Surrogate-model predictions

Formula & Symmetry & Case & Theory & Remark & Result \\
\hline
diamond (C) & - & complex of a vacancy and vanadium on a lattice site & ML-estimated HSE06 & shallow levels aren't counted & transition level above valence band (-2/-3) 5.14 eV \\
3C-SiC & - & C-site Hf with an adjacent C vacancy in charge state -2 & ML-r2SCAN & - & migration barrier 4.36 eV \\
wurtzite GaN & - & one Cl atom in an interstitial position and a single Cl interstitial on neighbouring sites & ML-predicted HSE06 & shallow levels aren't counted & -1/-2 ionization level above the VBM 3.12 eV \\
cubic Y2O3 & - & substitutional aluminum on the yttrium sublattice next to a tantalum atom occupying an yttrium site & ML-estimated HSE06 & - & complex binding energy for total charge -1 0.5 eV \\
CaF2 & Fm-3m & interstitial Mo atoms carrying total charge +2, fluorite-type & ML-estimated r2SCAN & - & migration enthalpy 2.21 eV \\
β-Ga2O3 & - & substitutional Cd on the Ga sublattice diffusing with a Ga vacancy [-4] & ML-HSE06 & - & migration enthalpy 2.11 eV \\
2H-MoS2 & P63/mmc & Lu-on-Mo substitution directly beside Y occupying one Mo site & ML-predicted HSE06 & - & binding energy of the pair in charge state -3 -0.75 eV \\
HfZrO4 & Pc & Zn on Hf's site next to a vacancy of Hf, an ordered alloy & estimated HSE06 & - & charge-conserving binding energy for Zn_Hf(-2) + v_Hf(-2) → Zn_Hf–v_Hf(-4) 0.11 eV \\
hafnon (HfSiO4) & - & 1NN complex of an interstitial Cl atom with the V_Si defect & ML-HSE06 & shallow levels aren't counted & thermodynamic +1/0 level above the valence band 1.81 eV \\
SnO2 & - & Fe substituting Sn and migrating via a Sn vacancy in the 0 charge state, rutile & estimated r2SCAN & - & migration barrier 3.4 eV \\
polar orthorhombic HfO2 & - & single B atom replacing Hf and the N-on-O substitution side by side & ML-predicted HSE06 & - & binding energy (positive if they attract) (Fermi level at mid-gap) 0.18 eV \\
zinc-blende InP & - & interstitial cobalt beside beryllium substituting for indium & estimated HSE06 & - & stabilization energy of the pair in Be_In(-1) + Co_i(+2) → Be_In–Co_i(+1) 1 eV \\
alpha-SnO & P4/nmm & nearest-neighbour pair of Mo occupying one Sn site and an empty O lattice site & ML-predicted HSE06 & shallow levels aren't counted & transition level above valence band (+2/+1) 0.34 eV \\
SiGe, ordered as zinc blende (the real alloy is random) & - & V_Si defect and Sn occupying one Ge site side by side & ML-HSE06 & shallow levels aren't counted & 0/-1 level relative to the VBM 0.44 eV \\
diamond cubic Si & Fd-3m & interstitial Cu and the Co_i defect on neighbouring sites & surrogate HSE06 & - & binding energy for Co_i(+1) + Cu_i(0) → Co_i–Cu_i(+1) 0.29 eV \\
2H-WSe2 & - & P at a site normally held by Se directly beside the C_i defect & ML-predicted HSE06 & - & charge-neutral pair binding energy 2.04 eV \\